Properties predicted by machine learning for real and hypothetical materials (not simulated directly)

With ML-r2SCAN, we obtain for HfTa3Sb6AsPd [Cmmm] a D(E_F) of 0.41 per eV per atom.
Calculations on CaSn2Bi [Cm] with ML-r2SCAN+rVV10 yield a D(E_F) of 0.44 per eV per atom.
Calculations on TiIr2Zn2 [I4/mmm] with ML-r2SCAN yield a D(E_F) of 0.20 per eV per atom.
With ML-r2SCAN, we obtain for Sr2MgIn8 [P4/mmm] a D(E_F) of 0.45 per eV per atom.
Calculations on Al2V10Cu3Mo8Pd5 [Pm] with ML-r2SCAN yield a D(E_F) of 0.62 per eV per atom.
With ML-r2SCAN, we obtain for SrGa4Rh2 [Immm] a D(E_F) of 0.42 per eV per atom.
Calculations on TaNi7Te2 [I4/mmm] with ML-r2SCAN yield a D(E_F) of 0.57 per eV per atom.
Calculations on SrMgZrV2 [I-4m2] with ML-r2SCAN yield a D(E_F) of 0.70 per eV per atom.